Approximate values: calculated results with some random noise added.

The valence-band offset (AlN minus In0.25Al0.625Ga0.125N) obtained with approximate HSE06 + SOC for the AlN/In0.25Al0.625Ga0.125N heterojunction grown on GaN(0001) (remark: this method failed a lab check: barrier for holes) is about -0.34 eV.
Density functional theory with approximate PBE0 puts the Eb (Sn_{In}^• + H_{i}^• -> (Sn_{In}–H_{i})^••, positive means attraction) for a H_{i}-Sn_{In} pair in bixbyite In2O3 at -0.3 eV.
Evaluating the transition level ε(0/-1) measured down from the CBM for a V_{Ga}-S_{N} pair in wurtzite GaN (remark: S_N–v_Ga can rearrange into a lower defect) with approximate HSE06 gives about 1.2 eV.
Based on approximate PBE0, the transition level ε(+2/0) measured from the VBM for Ti on Al's site next to interstitial H in wurtzite AlN (P63mc) is estimated at 2.65 eV.
Note that the approximate r2SCAN with HSE06 band edges electron Schottky barrier for NbZn3 on ZnO(0001) (remark: this method failed its lab check) is -0.3 eV.
The approximate r2SCAN functional places the transition level ε(+1/0) measured from the VBM for a Cu_{i}-N_{O} pair in corundum (Al2O3) at 3.58 eV.
Question: For Se in place of As at the interface of In0.25Ga0.75As on GaAs(001) (1.56×10¹⁴ per cm²), what is the E(dopant in In0.25Ga0.75As) − E(dopant in GaAs) in approximate r2SCAN? Answer: about -0.23 eV.
